{"formula": "AgMg(110) bonded to BeAl2O4(100) (olivine structure)", "xc": "ML-r2SCAN+rVV10 with HSE06 band edges", "electron barrier [eV]": 4.2}